# Surrogate-model predictions for possibly hypothetical materials (not calculations)

Calculations on monoclinic KGdW (at 300 K) with ML-r2SCAN meta-GGA yield a phonon frequency below which 90% of the heat is carried of 316 cm^-1. Calculations on SnMgAg$_{2}$S$_{4}$ (I$\bar{4}$, No. 82) (at 300 K) with ML-r2SCAN meta-GGA yield a phonon frequency below which 90% of the heat is carried of 113 cm^-1. With ML-r2SCAN meta-GGA, we obtain for Ce2Mo3Se12 (Pba2) (at 300 K) a phonon frequency below which 90% of the heat is carried of 85 cm^-1. Calculations on ZnCa$_{2}$O$_{2}$F$_{2}$ (I4/mmm, No. 139) (at 300 K) with ML-r2SCAN meta-GGA yield a phonon frequency below which 90% of the heat is carried of 323 cm^-1. Calculations on Sm2Gd2MgSc2O10 (I4/m) (at 300 K) with ML-r2SCAN meta-GGA yield a phonon frequency below which 90% of the heat is carried of 215 cm^-1. Calculations on SmVO4 (P21/c) (at 300 K) with ML-r2SCAN meta-GGA yield a phonon frequency below which 90% of the heat is carried of 229 cm^-1. With ML-r2SCAN meta-GGA, we obtain for Mg2ZnWN4 (I-42m) (at 300 K) a phonon frequency below which 90% of the heat is carried of 162 cm^-1. With ML-r2SCAN+rVV10, we obtain for dicesium pentasulfide (Cs$_{2}$S$_{5}$) (P2$_{1}$2$_{1}$2$_{1}$, No. 19) (at 300 K) a phonon frequency below which 90% of the heat is carried of 49.5 cm^-1. With ML-r2SCAN meta-GGA, we obtain for Ga$_{2}$InSi$_{3}$N$_{7}$ (Cc, No. 9) (at 300 K) a phonon frequency below which 90% of the heat is carried of 169 cm^-1. Calculations on CuAsO$_{3}$ (C2/m, No. 12) (at 300 K) with ML-r2SCAN meta-GGA yield a phonon frequency below which 90% of the heat is carried of 229 cm^-1. Calculations on CaBa$_{5}$S$_{6}$ (C2/m, No. 12) (at 300 K) with ML-r2SCAN+rVV10 yield a phonon frequency below which 90% of the heat is carried of 86 cm^-1. Calculations on YVO4 (P21/c) (at 300 K) with ML-r2SCAN meta-GGA yield a phonon frequency below which 90% of the heat is carried of 272 cm^-1. With ML-r2SCAN+rVV10, we obtain for Cs2RbPa3Se6S3 (P21/c) (at 300 K) a phonon frequency below which 90% of the heat is carried of 148 cm^-1. Calculations on Ag2MgSiS4 (Pmn21) (at 300 K) with ML-r2SCAN meta-GGA yield a phonon frequency below which 90% of the heat is carried of 134 cm^-1. With ML-r2SCAN+rVV10, we obtain for Ba$_{6}$TeSe$_{3}$S$_{2}$ (C2/m, No. 12) (at 300 K) a phonon frequency below which 90% of the heat is carried of 83 cm^-1. Calculations on AgRbTeSe (Immm, No. 71) (at 300 K) with ML-r2SCAN+rVV10 yield a phonon frequency below which 90% of the heat is carried of 80 cm^-1.